ML estimates for known or invented materials (not calculations).

ML-r²SCAN+rVV10 predicts that Ge$_{44}$As$_{18}$Se$_{38}$ glass (remark: a learned potential made the glass) has a density of 4.80 g/cm³. ML-r²SCAN+rVV10 gives amorphous Na44Hf38Lu18 oxide (remark: a learned potential made the glass) a density of 6.94 g/cm³. ML-r²SCAN+rVV10 predicts that 53.8GeO$_{2}$–17B$_{2}$O$_{3}$–29.2SiO$_{2}$ glass (mol%) (remark: a learned potential made the glass) has a density of 2.86 g/cm³. ML-r²SCAN+rVV10 gives 73.9GeO$_{2}$–17.4SnO$_{2}$–8.7Ga$_{2}$O$_{3}$ glass (mol%) (remark: a learned potential made the glass) a density of 4.41 g/cm³. ML-r²SCAN+rVV10 gives 43.3In$_{2}$O$_{3}$–50.7SiO$_{2}$–6Ga$_{2}$O$_{3}$ glass (mol%) (remark: a learned potential made the glass) a density of 5.20 g/cm³. ML-r2SCAN predicts that P$_{80}$Zr$_{12}$Mo$_{8}$ glass (remark: a learned potential made the glass) has a density of 4.26 g/cm³. ML-r²SCAN+rVV10 predicts that amorphous As43Si24Se33 (remark: a learned potential made the glass) has a density of 3.84 g/cm³. ML-r2SCAN gives non-crystalline Ni$_{67}$Ta$_{24}$Ga$_{9}$ (remark: a learned potential made the glass) a density of 11.76 g/cm³. ML-r²SCAN+rVV10 predicts that amorphous Co71Ti24Li5 oxide (remark: a learned potential made the glass) has a density of 4.97 g/cm³. ML-r²SCAN+rVV10 predicts that Si$_{0.87}$Nb$_{0.13}$O$_{0.826}$N$_{0.826}$ glass (remark: a learned potential made the glass) has a density of 3.13 g/cm³. ML-r²SCAN+rVV10 predicts that Ge$_{29}$Te$_{40}$S$_{31}$ glass (remark: a learned potential made the glass) has a density of 4.36 g/cm³. ML-r²SCAN+rVV10 gives Si$_{0.89}$Al$_{0.11}$O$_{1.119}$N$_{0.551}$ glass (remark: a learned potential made the glass) a density of 2.62 g/cm³. ML-r²SCAN+rVV10 gives amorphous Ba77Sr18P5 oxide (remark: a learned potential made the glass) a density of 5.31 g/cm³. ML-r²SCAN+rVV10 predicts that amorphous Al47Si42Zr11 oxynitride with 6% N (remark: a learned potential made the glass) has a density of 3.06 g/cm³. ML-r²SCAN+rVV10 predicts that amorphous Zn44Ge29In27 oxide (remark: a learned potential made the glass) has a density of 5.62 g/cm³. ML-r²SCAN+rVV10 gives amorphous Si47Hf28Ni25 oxide (remark: a learned potential made the glass) a density of 4.93 g/cm³.